1. Rb₂ZnSe₂ in Ibam: ML-r²SCAN + SOC spin-splitting energy ΔE (VB) 0.00 meV
2. Li₃Ba₂NbN₄ in C2/c: ML-r²SCAN + SOC spin-splitting energy ΔE (VB) 0.00 meV
3. BaBrF in P4/nmm: ML-r²SCAN + SOC spin-splitting energy ΔE (VB) 0.00 meV
4. RbCd4SiBiS8 in Cmc21: ML-r²SCAN + SOC spin-splitting energy ΔE (VB) 2.52 meV
5. Ba₃Ta₅Ga₃I₂O₂₅ in C2/c: ML-r²SCAN + SOC spin-splitting energy ΔE (VB) 0.00 meV
6. GeMoO₄ in P2/c: ML-r²SCAN + SOC spin-splitting energy ΔE (VB) 0.00 meV
7. Na₂Lu(AuO₃)₂Br in Cc: ML-r²SCAN + SOC spin-splitting energy ΔE (VB) 19.30 meV
8. CaAgScTe₂S in Cmcm: ML-r²SCAN + SOC spin-splitting energy ΔE (VB) 0.00 meV
9. C₇H₅ClO₂Ru in P2₁/c: ML-r²SCAN + SOC spin-splitting energy ΔE (VB) 0.00 meV
10. Rb2Hg2TeO6 in C2/m: ML-r²SCAN + SOC spin-splitting energy ΔE (VB) 0.00 meV
11. Li₆BrNCl₂ in P-1: ML-r²SCAN + SOC spin-splitting energy ΔE (VB) 0.00 meV
12. TlInBrCl in R3m: ML-r²SCAN + SOC spin-splitting energy ΔE (VB) 5.04 meV
13. V2MoO4(SeO3)2 in Pnma: ML-r²SCAN + SOC spin-splitting energy ΔE (VB) 0.00 meV
14. K₃ScRh₂O₆ in C2/m: ML-r²SCAN + SOC spin-splitting energy ΔE (VB) 0.00 meV
15. ordered Rb₀.₂₅Cs₀.₇₅F in Cmmm: ML-r²SCAN + SOC spin-splitting energy ΔE (VB) 0.00 meV
16. Sr3Cd3AsP2H3 in C2/c: ML-r²SCAN + SOC spin-splitting energy ΔE (VB) 0.00 meV
17. Rb2PdBrCl3 in Amm2: ML-r²SCAN + SOC spin-splitting energy ΔE (VB) 0.03 meV
18. AlSb2Te2ICl4 in C2/c: ML-r²SCAN + SOC spin-splitting energy ΔE (VB) 0.00 meV
19. Rb2NaZn2F7 in Pca21: ML-r²SCAN + SOC spin-splitting energy ΔE (VB) 0.03 meV
20. AtNaCa₂Cl₆ in Cmcm: ML-r²SCAN + SOC spin-splitting energy ΔE (VB) 0.00 meV
21. Na2Li2HfSe4 in I-42m: ML-r²SCAN + SOC spin-splitting energy ΔE (VB) 2.38 meV
22. LiInAl4Se8 in P-42m: ML-r²SCAN + SOC spin-splitting energy ΔE (VB) 0.02 meV
23. C₁₂H₁₂Cl₄N₂Pd in P-1: ML-r²SCAN + SOC spin-splitting energy ΔE (VB) 0.00 meV
24. ZrSe₂I₂ in Cc: ML-r²SCAN + SOC spin-splitting energy ΔE (VB) 16.50 meV
25. As₉VO₂₅ in I-4: ML-r²SCAN + SOC spin-splitting energy ΔE (VB) 0.02 meV
26. K2YRhO4 in P-3m1: ML-r²SCAN + SOC spin-splitting energy ΔE (VB) 0.00 meV
27. Tl2Li2TiTe4 in C222: ML-r²SCAN + SOC spin-splitting energy ΔE (VB) 18.05 meV
28. KBaAlS₃ in Pnma: ML-r²SCAN + SOC spin-splitting energy ΔE (VB) 0.00 meV
29. O12H7Cl2N in P21: ML-r²SCAN + SOC spin-splitting energy ΔE (VB) 0.06 meV
30. C₁₈H₂₀N₄O₄ in P1: ML-r²SCAN + SOC spin-splitting energy ΔE (VB) 0.01 meV
31. Hg₃SiS₂F₆ in P-3m1: ML-r²SCAN + SOC spin-splitting energy ΔE (VB) 0.00 meV
32. Mg₅Au₂O₈ in I4/mmm: ML-r²SCAN + SOC spin-splitting energy ΔE (VB) 0.00 meV